Predictions of a model fitted to DFT for possibly hypothetical materials (not first-principles results).

At the ML-HSE06, on the structure from r2SCAN level, CuCd(AsO4)(OH) (Pnma) shows a clamped-ion dielectric permittivity ε(∞) of 3.38.
According to ML-PBE0, CuFe2Ti3(PO4)6 (P1) has a clamped-ion dielectric permittivity ε(∞) of 3.25.
At the ML-r2SCAN and r2SCAN+rVV10 level, Cs3K7BaSb4 (I-42m) shows a clamped-ion dielectric permittivity ε(∞) of 6.00.
According to ML-HSE06, on the structure from r2SCAN, La3YO6 (R-3) has a high-frequency dielectric constant (HSE06) of 3.71.
At the ML-DFT-r2SCAN level, MnGa15As15Te (R3m) shows an ε∞ (r2SCAN) of 11.6.
According to ML-DFT-r2SCAN, HfZrAs4O14 (P-3m1) has a clamped-ion dielectric permittivity ε(∞) of 3.08.
At the ML-DFT-HSE06 level, Y4Sc4TcIr3O24 (P-31c) shows a clamped-ion dielectric permittivity ε(∞) of 7.18.
At the ML-DFT-r2SCAN level, Rb3VO3Se (R3c) shows an ε∞ (r2SCAN) of 2.93.